# Predictions of a model fitted to DFT for real and hypothetical materials (not simulated directly)

| Crystal | Symmetry | Theory | Energy at which direct absorption first reaches 1 per micrometre [eV] |
|---|---|---|---|
| C$_{15}$H$_{12}$N$_{2}$O$_{3}$ | P2$_{1}$ | ML-r²SCAN+rVV10 shifted to the HSE06 gap | 3.59 |
| Li2AcYTe4 | P2/m | ML-r²SCAN+rVV10 shifted to the HSE06 gap | 2.53 |
| ordered Bi$_{2}$S$_{1.5}$Se$_{1.5}$ | R3m | ML-r²SCAN+rVV10 shifted to the HSE06 gap | 1.32 |
| SrLaAuTeSe$_{2}$ | Cmcm | ML-r²SCAN+rVV10 shifted to the HSE06 gap | 2.01 |
| Mg2SnAs4 | Pnma | ML-r²SCAN+rVV10 shifted to the HSE06 gap | 1.42 |
| La$_{2}$Zn$_{2}$O$_{5}$ | C2/c | ML-r²SCAN+U shifted to the HSE06 gap | 4.50 |
| Ca2HCl2F | P-4m2 | ML-r²SCAN+rVV10 shifted to the HSE06 gap | 6.20 |
| Li2LaSmS4 | P-1 | ML-r²SCAN+rVV10 shifted to the HSE06 gap | 3.40 |
| C11H8FNO | P-1 | ML-r²SCAN+rVV10 shifted to the HSE06 gap | 3.59 |
| Ca$_{5}$Pb$_{3}$S$_{13}$ | P6$_{3}$/m | ML-r²SCAN shifted to the HSE06 gap | 2.28 |
| Na$_{2}$YScS$_{4}$ | P2/m | ML-r²SCAN shifted to the HSE06 gap | 3.50 |
| CsK2PdF5 | Immm | ML-r²SCAN shifted to the HSE06 gap | 5.06 |
| Al$_{24}$V$_{2}$O$_{41}$ | P222 | ML-r²SCAN shifted to the HSE06 gap + spin-orbit coupling | 3.41 |
| Cs$_{2}$LiTiCl$_{6}$ | C2/m | ML-r²SCAN+U+rVV10 shifted to the HSE06 gap | 3.43 |
| ThIBr$_{3}$ | C2/m | ML-r²SCAN+rVV10 shifted to the HSE06 gap | 4.16 |
| Ag$_{2}$MgSiS$_{4}$ | I$\bar{4}$2m | ML-r²SCAN+rVV10 shifted to the HSE06 gap | 2.93 |
| K$_{2}$SiSe$_{3}$ | C2/m | ML-r²SCAN+rVV10 shifted to the HSE06 gap | 3.49 |
| NaVTeO$_{6}$ | P$\bar{3}$1c | ML-r²SCAN shifted to the HSE06 gap | 3.29 |
| Ca$_{2}$Sn$_{2}$AsP$_{3}$ | C2 | ML-r²SCAN+rVV10 shifted to the HSE06 gap | 2.00 |
| ZnCuMnO(PO$_{4}$)$_{2}$ | Pnma | ML-r²SCAN+U shifted to the HSE06 gap | 2.97 |
| CaCuSeB | P4/nmm | ML-r²SCAN shifted to the HSE06 gap | 1.85 |
| AgBS$_{2}$ | P2$_{1}$ | ML-r²SCAN shifted to the HSE06 gap | 2.60 |
| Ag$_{2}$TiSe$_{3}$ | P2$_{1}$/m | ML-r²SCAN+rVV10 shifted to the HSE06 gap | 1.05 |
| Y$_{2}$ZrGeTe$_{6}$ | Cm | ML-r²SCAN+rVV10 shifted to the HSE06 gap | 1.17 |
| Mg$_{2}$BiInO$_{6}$ | P2$_{1}$/c | ML-r²SCAN shifted to the HSE06 gap | 2.74 |
| K$_{2}$TlVTe$_{4}$ | P$\bar{1}$ | ML-r²SCAN+rVV10 shifted to the HSE06 gap | 1.51 |
| Ba$_{2}$Cu$_{2}$Se$_{2}$S | P1 | ML-r²SCAN+rVV10 shifted to the HSE06 gap | 2.03 |
| SrPa2Se6 | C2/m | ML-r²SCAN+rVV10 shifted to the HSE06 gap | 2.52 |
| Cs$_{4}$K$_{8}$Sc$_{9}$Bi$_{3}$O$_{24}$ | Cc | ML-r²SCAN shifted to the HSE06 gap + spin-orbit coupling | 3.73 |
| Rb2Ge6RuO12 | P-421c | ML-r²SCAN shifted to the HSE06 gap | 3.10 |
| Nd$_{2}$O$_{2}$Te | P$\bar{3}$m1 | ML-r²SCAN shifted to the HSE06 gap | 2.93 |
| C$_{6}$H$_{6}$AgRuO$_{2}$ | P2$_{1}$/c | ML-r²SCAN+rVV10 shifted to the HSE06 gap | 3.15 |